Estimated by a model fitted to DFT

Q: What does ML-r2SCAN+rVV10 give for L10 NbIr(100) deposited on cubic MgSe(100) (remark: this method failed a lab check: work of separation)?
A: The work of separation is 2.04 J/m².

Task: estimate the ML-r2SCAN+rVV10 result for cubic Li2Te(111) deposited on orthorhombic La2TiO5(001).
Answer: work of separation 1.05 J/m²

Q: What does ML-r2SCAN+rVV10 give for cubic YMg(100) deposited on tetragonal CuMnAs(001)?
A: The work of separation is 3 J/m².

Task: estimate the ML-r2SCAN+rVV10 result for tetragonal WSi2(110) deposited on α-Th(111).
Answer: work of separation 3.31 J/m²

Q: What does ML-r2SCAN+rVV10 give for Ta(110) bonded to ScN(001) (rock salt type) (remark: this method failed its lab check)?
A: The work of separation is 2.34 J/m².

Q: What does ML-r2SCAN+rVV10 give for tetragonal Ta5Ge3(110) deposited on fcc Pb(100)?
A: The work of separation is 2.1 J/m².

Q: What does ML-r2SCAN+rVV10 give for tetragonal Ir3Si(101) deposited on trigonal ZrTe2(0001)?
A: The work of separation is 1.13 J/m².

Q: What does ML-r2SCAN+rVV10 give for α-Pt2Si(100) deposited on orthorhombic La2TiO5(100) (remark: this method failed a lab check: work of separation)?
A: The work of separation is 1.71 J/m².

Task: estimate the ML-r2SCAN+rVV10 result for monoclinic Pt3Si(10-1) deposited on hexagonal LiO(0001) (remark: this method failed a lab check: work of separation).
Answer: work of separation 2.93 J/m²

Task: estimate the ML-r2SCAN+rVV10 result for hexagonal Nb5N6(10-10) deposited on fcc Cu(110).
Answer: work of separation 3.02 J/m²

Task: estimate the ML-r2SCAN+rVV10 result for Os(0001) on WSi2(110) (molybdenum disilicide structure) (remark: this method has passed no lab check, and failed one on pairs that react).
Answer: work of separation 4.88 J/m²

Q: What does ML-r2SCAN+rVV10 give for D8m V5Si3(100) deposited on NaCl-type ThGe(100)?
A: The work of separation is 2.92 J/m².